LiScGa (Imma, #74); ML-r²SCAN; bulk modulus B: 57 GPa